BiCrO3 in C2/c / ML-r2SCAN+U and HSE06 / high-frequency dielectric constant ε∞ 6.07